Approximate values from a learned model for real and hypothetical materials

When the (4 1 1) facet of tetragonal GeNi8 (I4/mmm) is calculated with ML-r2SCAN+rVV10, the vacuum work function is 4.8 eV.
We ran ML-r²SCAN on the (0 1 0) facet of orthorhombic MoTa (Cmmm) and found that its vacuum work function is 4.7 eV.
When the (2 2 1) facet of cubic Fe3Ta (Pm-3m) is calculated with ML-LDA, the vacuum work function is 4.7 eV.
We ran ML-r²SCAN on the (0 0 1) facet of monoclinic GeNiSc2V (C2/m) and found that its vacuum work function is 3.3 eV.